A fitted model's guesses.

compound	symmetry	theory	highest shear-mode piezoelectric charge coefficient [pC/N]
La2CuRh3O8	#8	ML-PBEsol+U	35
Sn2CuSbS5	#46	ML-r2SCAN	58
Ag2MgSiSe4	Pmn21	ML-r2SCAN	14.1
Mg3BeSe4	#121	ML-r2SCAN+rVV10 and r2SCAN	7.0
Ca2CdBaSe4	#119	ML-r2SCAN+rVV10 and r2SCAN	17.8
FeGaP2	P-4m2	ML-r2SCAN	2.84
TeSeO4	Cc	ML-r2SCAN	124
NaCdPO4	#33	ML-r2SCAN	13.2